Estimates, from a fitted model

ML-estimated static permittivity
EuCoO3: 19.8
Ca0.14Sr0.86MnO3: 48.9
FeCo3B3PbO10: 12.6
SrSbNO2: 13.8
Sr3NdNb3O12: 35.0
CsGe2MnCl8Br3: 5.4
Cs3RhF6: 6.2
HfLi2MgO4 (Fm-3m): 14.9
Mn4Br6O: 7.6
Sr2TmAsO6: 15.9
KHg4Ga3O9: 11.0
Rb3Gd2V3O12 (C2/c): 11.0
GdTaSiO6: 20.8
MgH4N2O8 (P21/c): 4.71
Bi0.24Y0.76VO4: 17.6
Sc0.18Ga0.82N: 11.5
BrCl5: 3.63
Rb3Dy2Al3O9: 10.4
RbNaSe: 8.4
K3NaSe2: 7.5
Cr0.615In0.4S2: 14.5
Si2Cu9B6O22: 6.8
Pr2NiPdO6: 17.2
AgTeO3: 15.1
Na2SrNb2O7: 42.3
BiNi2O2(SbO4): 17.3
Sb12TeO20: 20.9
KCs3O2: 10.8
O9PdSi3Ti: 7.1
LaSbO4: 15.2
MgGa8O13: 11.1
Ba4PrB3O10: 12.3